ML estimates for known or invented materials (not calculations)

When the (111) surface of HfZn6Cu8NiPt in Amm2 is calculated with ML-DFT (PBEsol), the electron work function is 4.53 eV.